# Properties predicted by machine learning for known or invented materials (not calculations)

We ran ML-r2SCAN meta-GGA on a (0001) slab of TiSi$_2$ (titanium disilicide) (space group P6$_2$22, no. 180) and found that its surface energy per unit area is 2.0 J m⁻². When iron aluminum tin oxide (FeAl$_2$SnO$_6$) (space group P1, no. 1) is calculated with ML-PBEsol+U (remark: without LO-TO splitting), the highest Γ-point phonon frequency is 707 cm⁻¹. When $\mathrm{Sn_{Ge}}$ in MgZrSiGeO$_7$ (space group Cmmm, no. 65) is calculated with an ML model of the study of a defect (r2SCAN, against HSE06's band edges) (remark: further charges may be stable), the ΔH$_f$ of the defect at E$_F$ = E$_{VBM}$ + E$_g$/2 in its most favorable growth limit is 0.5 eV. When a neutral O vacancy in Y5Mo2O12 (space group C2/m) (O-rich) is calculated with ML-r2SCAN meta-GGA, the defect formation energy is 4.9 eV. When a Cr contact to ZnO(0001) is calculated with ML-r2SCAN with HSE06 band edges (remark: this method failed a lab check), the n-SBH is -0.4 eV. We ran ML-HSE06 + SOC on the GaAs/In$_{0.5}$Al$_{0.5}$As interface (substrate: InAs(110)) (remark: this method failed a lab check) and found that its barrier height for electrons going from GaAs to In$_{0.5}$Al$_{0.5}$As is 0.5 eV. When Al(111) on LaScO3(100) (orthorhombic perovskite structure) is calculated with ML-r2SCAN+rVV10 (remark: this method failed a lab check), the separation work is 1.3 J m⁻². We ran ML-r2SCAN meta-GGA on crystalline Zr3HfN4 on amorphous Al2O3 (remark: a learned potential made the glass; this method failed a lab check) and found that its EWF is 4.0 eV. When Al$_{0.7}$P$_{0.19}$Hf$_{0.08}$Si$_{0.03}$O$_{0.184}$N$_{1.041}$ glass is calculated with ML-r2SCAN with HSE06's shift (remark: a learned potential made the glass; this method failed a lab check), the estimated Tauc gap energy E$_T$ is 4.0 eV. When amorphous Nb90Hf10 oxide is calculated with ML-r2SCAN meta-GGA (remark: a learned potential made the glass), the total dielectric constant (electronic + ionic) is 23. When Cs$_3$Na$_2$SiP$_3$ (space group Fmm2, no. 42) is calculated with ML-HSE06 hybrid DFT, the estimated band gap E$_g$ is 1.7 eV. When zinc nickel bismuth nitride (ZnNiBiN) (space group P4/nmm, no. 129) is calculated with ML-r2SCAN meta-GGA, the shear modulus is 23 GPa.